Surrogate-model predictions

surrogate HSE06 gives a complex of C on the O sublattice and Ge substituting for Zn at nearest-neighbour separation in wurtzite ZnO a binding energy of the pair in charge state 0 of 2.11 eV.

surrogate HSE06 predicts that the B_La-Te_O complex in hexagonal La2O3 [P-3m1] has a stabilization energy of the pair in B_La(0) + Te_O(0) → B_La–Te_O(0) of 1.91 eV.

ML-estimated HSE06 gives a single B atom replacing Zr in the first coordination shell of the Sr_Zr substitutional defect in monoclinic ZrO2 a binding energy (positive if they attract) (B_Zr(-1) + Sr_Zr(-2) → B_Zr–Sr_Zr(-3)) of 0.55 eV.

ML-estimated HSE06 predicts that the nearest-neighbour configuration of P occupying one As site and W occupying one B site in zinc-blende BAs has an equilibrium binding energy at the valence band's top of -0.01 eV.

ML-estimated HSE06 predicts that an interstitial Mn atom with the Pd_Si substitutional defect as its nearest neighbour in silicon has a binding energy (positive if they attract) (Pd_Si(-1) + Mn_i(0) → Pd_Si–Mn_i(-1)) of 1.43 eV.

estimated HSE06 gives a single Sr atom replacing Al in the first coordination shell of the Ga_N substitutional defect in wurtzite AlN [P63mc] a binding energy, neutral complex from neutral partners of 2.55 eV.

surrogate HSE06 predicts that nitrogen at an oxygen site beside beryllium at a titanium site in anatase (TiO2) has a binding energy at E_F = the host's own trapped hole's level of 1.7 eV.

estimated HSE06 predicts that tin in place of one carbon atom beside a nitrogen atom occupying a carbon site in 4H-SiC has a charge-neutral pair binding energy of 0.27 eV.

estimated HSE06 gives a V_Hf vacancy paired with a missing O atom in hafnon (HfSiO4) a complex binding energy for total charge +2 of 1.97 eV.

ML-estimated HSE06 predicts that a nearest-neighbor pair of Sn on the Ga site and Se substituting for N in wurtzite GaN [P63mc] has a binding energy of the neutral pair of -0.79 eV.

ML-predicted HSE06 predicts that W substituting for Ge paired with Zr at a Ge site in alpha-quartz GeO2 has a neutral binding energy of 0.31 eV.

ML-predicted HSE06 predicts that the As_Ga-Li_i complex in ZB GaAs has a reaction energy gain for As_Ga(+2) + Li_i(+1) → As_Ga–Li_i(+3) of -0.71 eV.